Neural-network predictions for materials that may not exist (not calculations).

Calculations on the (111) surface of Mg5Co6As6 [Im-3m] with an ML model of the study of adsorption in HSE06+D4 (starting from r2SCAN's structures) yield a HSE06+D4 adsorption energy of oxygen of -0.59 eV.